Machine-learning estimates, not calculations

Pt(110)/MnPd(101) interface; surrogate r²SCAN+rVV10; work of separation W_sep 4.93 J m-2
MgAu(100)/Ca3PN(110) interface; surrogate r²SCAN+rVV10 (remark: this method failed a lab check: work of separation); work of separation W_sep 1.22 J m-2
Mn3Ga(001)/LiZn(100) interface; surrogate r²SCAN+rVV10; work of separation W_sep 2.21 J m-2
HfS2(0001)/MgH2(110) interface; surrogate r²SCAN+rVV10; work of separation W_sep 0.25 J m-2